# Properties predicted by machine learning for known or invented materials

| formula | symmetry | system | functional | remark | ionization potential [eV] |
|---|---|---|---|---|---|
| MgCd<sub>3</sub>Sn<sub>3</sub>HgAs<sub>10</sub> | I4/m | (110) facet | ML-r2SCAN | - | 4.8 |
| Sr<sub>3</sub>AgO<sub>2</sub>(O<sub>2</sub>)<sub>2</sub> | P2<sub>1</sub>/c | (100) facet | ML-r2SCAN+U | - | 4.7 |
| Li<sub>2</sub>CdGeO<sub>4</sub> | P2/m | (001) facet | ML-r2SCAN | - | 4.9 |
| PbTcO3 | R-3c | (11-20) surface | ML-r2SCAN | - | 4.8 |
| BaAg2SnS4 | I222 | (100) surface | ML-r2SCAN+rVV10 | - | 5.5 |
| Cd2Zn2AsPI2 | Pc | (001) surface | ML-r2SCAN+rVV10 | - | 5.6 |
| Hf2GeO6 | P321 | (12-31) surface | ML-r2SCAN+U | - | 7.2 |
| HgZn2Te3 | Cc | (101) surface | ML-r2SCAN | - | 5.3 |
| CaAsO<sub>3</sub> | P-1 | (001) facet | ML-r2SCAN | - | 6.7 |
| CaZn2O3 | Pmn21 | (001) surface | ML-r2SCAN+rVV10 | - | 5.1 |
| Sc2CBr2 | P-3c1 | (0001) surface | ML-r2SCAN+rVV10 | - | 5.7 |
| Ra6Sr2H30Ir4Ru | P-3m1 | (10-13) surface | ML-r2SCAN+rVV10 | - | 3.9 |
| Sc<sub>2</sub>WO<sub>6</sub> | Pmn2<sub>1</sub> | (010) facet | ML-r2SCAN | - | 7.6 |
| GdGa<sub>18</sub>B<sub>5</sub>N<sub>24</sub> | P1 | (2-14) facet | ML-r2SCAN | - | 5.1 |
| Ba<sub>3</sub>AlO<sub>4</sub> | P2<sub>1</sub>/c | (110) facet | ML-r2SCAN | - | 2.2 |
| Ni<sub>6</sub>SiO<sub>8</sub> | Fm-3m | (111) facet | ML-r2SCAN+rVV10 | - | 4.9 |
| Sr<sub>3</sub>Ge<sub>2</sub>As<sub>4</sub> | P2<sub>1</sub>/c | (010) facet | ML-r2SCAN+rVV10 | - | 4.0 |
| LuInF<sub>6</sub> | R-3 | (11-20) facet | ML-r2SCAN | - | 9.5 |
| BaMg<sub>2</sub>Se<sub>3</sub>S | Ama2 | (010) facet | ML-r2SCAN | - | 4.8 |
| NiMnAl<sub>2</sub>O<sub>6</sub> | R3 | (10-11) facet | ML-r2SCAN+U | - | 6.5 |
| BaB<sub>2</sub>O<sub>4</sub> | Pbcn | (111) facet | ML-r2SCAN | - | 5.9 |
| MgBr<sub>2</sub> | P4<sub>2</sub>/mnm | (110) facet | ML-r2SCAN | - | 7.5 |
| CdTeS<sub>3</sub> | P2<sub>1</sub>/c | (011) facet | ML-r2SCAN | - | 5.9 |
| Ba<sub>3</sub>MgGe<sub>2</sub>O<sub>8</sub> | C2/c | (001) facet | ML-r2SCAN | - | 5.5 |
| In<sub>2</sub>Au<sub>2</sub>P<sub>2</sub>O<sub>7</sub>·6H<sub>2</sub>O | C2/c | (11-1) facet | ML-r2SCAN+rVV10 | - | 5.9 |
| Nd<sub>3</sub>BiO<sub>3</sub> | P4<sub>2</sub>/mnm | (100) facet | ML-r2SCAN | 4f levels left out | 2.5 |
| ScAsTe | Pnma | (101) facet | ML-r2SCAN | - | 4.4 |
| Mg<sub>3</sub>WN<sub>4</sub> | C2 | (401) facet | ML-r2SCAN | - | 4.5 |
| Al<sub>2</sub>YO<sub>3</sub>Cl<sub>3</sub> | P2<sub>1</sub>/m | (001) facet | ML-r2SCAN | - | 8.2 |
| Zn2InO2N | R3m | (11-20) surface | ML-r2SCAN | - | 5.5 |
| SbIn<sub>2</sub>O<sub>3</sub>F<sub>3</sub> | Pnma | (101) facet | ML-r2SCAN+rVV10 | - | 6.3 |
| Al<sub>3</sub>RhO<sub>6</sub> | Pc | (210) facet | ML-r2SCAN+D4 | - | 5.7 |